All values below are estimates from a machine-learned model of what the named method would give, not calculations or measurements. Some random noise has been added.

For Pd(111) deposited over a sheet density of 1.3e14 B atoms per cm² on ZrO2(110) (polar orthorhombic hafnia structure) (remark: not checked against measurements), we find the ML-estimated r2SCAN relaxed adhesion energy (work per area to split the interface, minimized over which surface keeps the impurity) to be 1.4 J/m2.
The ML-estimated r2SCAN+rVV10 relaxed work of separation (impurity left on the energetically preferred surface) for the Os(0001)/Pd2Si(11-21) (Fe2P structure) interface with 3.8 atoms of Cl per square nanometre (remark: this method has passed no lab check, and failed one on pairs that react) is about 1.70 J/m2.
Note on the RuAl(110)-on-MgAl2O4(001) (spinel structure) interface carrying 11.5 atoms/nm² of F (remark: not checked against measurements): relaxed work of separation (cost per unit area of detaching the film, with the impurity on the more favourable face) with ML-estimated r2SCAN is 0.3 J/m2.
The entry for an interface holding 7.4 atoms of N per square nanometre between Tl(0001) and TiC(001) (rock salt structure) (remark: not checked against measurements) records the ML-estimated r2SCAN relaxed adhesion energy (work per area to split the interface, minimized over which surface keeps the impurity) as 0.7 J/m2.
Entry for Mo(110) on Mo-ended SrMoO3(001) (cubic perovskite structure) with F at a dose of 6.4e14 cm^-2 between them (remark: not checked against measurements): ML-estimated r2SCAN impurity-modified work of separation = about 1.05 J/m2.
For Tl(0001) in contact with B-ended aluminium diboride-type TaB2(0001) across an interface containing an amount of C equivalent to 1.43 ML (remark: this method has passed no lab check, and failed one on pairs that react), the relaxed work of separation expected from ML-estimated r2SCAN+rVV10 is 0.6 J/m².
System: Rh(001) in contact with B-ended NbB2(0001) (aluminium diboride structure) across an interface containing 0.38 ML of F (remark: this method has passed no lab check, and failed one on pairs that react); functional: ML-estimated r2SCAN+rVV10; film-substrate work of separation (including relaxation, with the impurity remaining on the surface where it is more stable): 2.1 J/m2.
For reference, the ML-estimated r2SCAN+rVV10 impurity-modified work of separation for V-ended 211 MAX-type V2AlC(0001) covered first with F at a coverage of 0.57 ML and then with Bi(0001) (remark: this method has passed no lab check, and failed one on pairs that react) is about 1.3 J/m2.
If you need the work of separation (relaxed separated slabs minus the joined interface, per unit area, with the impurity on its preferred side) for the Co(0001)/α-cristobalite-type SiO2(101) boundary decorated with 4.9 atoms/nm² of Al (remark: not checked against measurements), ML-estimated r2SCAN gives 0.4 J/m2.
For the interface between Sb(0001) and rock salt-type NaCl(001) containing an amount of Cl equivalent to 2.00 ML (remark: this method failed a lab check: a work of adhesion's change between two substrates), the ML-estimated r2SCAN+rVV10 impurity-modified work of separation is 0.4 J/m².
